formula & symmetry & functional & remark & result \\
\hline
(001)-oriented MnMo2N surface & No. 129 & ML-RPBE & - & RPBE Ead(CO) -0.62 eV \\
Fm-3m Cu(100) on P-4m2 CdZnTe2(001) [zincblende (100)] & - & ML-r2SCAN+rVV10 with HSE06 band edges & this method failed a lab check & barrier height ΦBn 0.74 eV \\
AlGaAs2(110) covered by Rh2P & - & ML-r2SCAN & - & interface energy 0.87 J m⁻² \\
Ni(111) on top of MgGa2O4(001) & - & ML-r2SCAN+rVV10 with HSE06 band edges & - & barrier height ΦBn 1.68 eV \\